| compound | functional | remark | work of separation [J/m²] |
|---|---|---|---|
| PtI₂ (2L) | ML-r2SCAN+rVV10 | this method failed a lab check | 0.313 |